Estimates from a network trained on simulations for materials that may not exist.

According to ML-r2SCAN+rVV10, Bi(0001) on SiO2(0001) (quartz structure) (remark: this method failed a lab check) has a work of separation of 0.19 J m-2.
At the ML-r2SCAN+rVV10 level, Li(110) on GeO2(110) (rutile structure) (remark: this method failed a lab check) shows a work of separation of 2.65 J m-2.
According to ML-r2SCAN+rVV10, Cd(0001) on ZrO2(101) (tetragonal zirconia structure) (remark: this method failed a lab check) has a work of separation of 0.51 J m-2.
According to ML-r2SCAN+rVV10, the interface between Co(0001) and fluorite-type NiSi2(110) (remark: this method failed a lab check) has a work of separation of 3.84 J m-2.
At the ML-r2SCAN+rVV10 level, the interface between Ir(111) and rock salt-type KCl(110) (remark: this method failed a lab check) shows a work of separation of 0.52 J m-2.
At the ML-r2SCAN+rVV10 level, the interface between Pt(111) and B-terminated aluminium diboride-type ZrB2(0001) (remark: this method failed a lab check) shows a work of separation of 4.68 J m-2.
At the ML-r2SCAN+rVV10 level, the interface between Pd(111) and rock salt-type LiCl(001) (remark: this method failed a lab check) shows a work of separation of 0.59 J m-2.
According to ML-r2SCAN+rVV10, K(110) on In2O3(11−20) (corundum structure) (remark: this method failed a lab check) has a work of separation of 1.26 J m-2.
At the ML-r2SCAN+rVV10 level, Ta(110) on HfSi(210) (FeB structure) (remark: this method failed a lab check) shows a work of separation of 3.92 J m-2.
According to ML-r2SCAN+rVV10, the interface between Pd(111) and scheelite-type HfGeO4(001) (remark: this method failed a lab check) has a work of separation of 1.07 J m-2.
According to ML-r2SCAN+rVV10, the interface between Hf(0001) and rock salt-type VN(001) (remark: this method failed a lab check) has a work of separation of 3.32 J m-2.
At the ML-r2SCAN+rVV10 level, Au(111) on Bi2O3(010) (bismite structure) (remark: this method failed a lab check) shows a work of separation of 0.59 J m-2.
According to ML-r2SCAN+rVV10, the interface between Cr(110) and rutile-type RuO2(101) (remark: this method failed a lab check) has a work of separation of 4.24 J m-2.
According to ML-r2SCAN+rVV10, the interface between Os(0001) and rock salt-type LiCl(001) (remark: this method failed a lab check) has a work of separation of 0.46 J m-2.
According to ML-r2SCAN+rVV10, the interface between Au(111) and rock salt-type BaO(001) (remark: this method failed a lab check) has a work of separation of 0.80 J m-2.
According to ML-r2SCAN+rVV10, the interface between Re(0001) and scheelite-type CaWO4(001) (remark: this method failed a lab check) has a work of separation of 0.99 J m-2.
According to ML-r2SCAN+rVV10, Sr(111) on HfGeO4(001) (scheelite structure) (remark: this method failed a lab check) has a work of separation of 1.67 J m-2.
According to ML-r2SCAN+rVV10, the interface between Tl(0001) and paratellurite-type TeO2(101) (remark: this method failed a lab check) has a work of separation of 0.44 J m-2.
According to ML-r2SCAN+rVV10, the interface between Os(0001) and rock salt-type SrO(001) (remark: this method failed a lab check) has a work of separation of 0.96 J m-2.
At the ML-r2SCAN+rVV10 level, the interface between Na(110) and MnP-type PtSi(210) (remark: this method failed a lab check) shows a work of separation of 1.66 J m-2.
According to ML-r2SCAN+rVV10, the interface between Pt(111) and rock salt-type TiC(001) (remark: this method failed a lab check) has a work of separation of 3.34 J m-2.
According to ML-r2SCAN+rVV10, Ru(0001) on Al-ended Ti2AlC(0001) (211 MAX structure) (remark: this method failed a lab check) has a work of separation of 4.66 J m-2.
At the ML-r2SCAN+rVV10 level, the interface between La(111) and anti-CdI2-type Nb2C(01−11) (remark: this method failed a lab check) shows a work of separation of 2.70 J m-2.
At the ML-r2SCAN+rVV10 level, the interface between Pt(001) and tugarinovite-type MoO2(−101) (remark: this method failed a lab check) shows a work of separation of 1.57 J m-2.